ordered Cd0.25Zn0.75Te (space group No. 31), fluorine-for-tellurium substitution, Δμ at the growth limit of lowest defect ΔH_f by ML-r2SCAN+rVV10 with HSE06 band edges (remark: further charges may be stable) → formation energy with Fermi level at valence band top (charge 0) 2.36 eV
Al2GeS (space group No. 115), germanium on the aluminum site, Δμ at the growth limit of lowest defect ΔH_f by ML-r2SCAN with HSE06 band edges (remark: further charges may be stable) → formation energy with Fermi level at valence band top (charge 0) 1.31 eV
Ca3AsBr3 (space group No. 221), arsenic on the bromine site, Δμ at the growth limit of lowest defect ΔH_f by ML-r2SCAN+rVV10 with HSE06 band edges (remark: further charges may be stable) → formation energy with Fermi level at valence band top (charge 0) 1.94 eV
TiO2 (space group Pbcn), Ta on Ti's site, in the growth that favours it most by ML-r2SCAN with HSE06 band edges (remark: further charges may be stable) → formation energy with Fermi level at valence band top (charge 0) 0.49 eV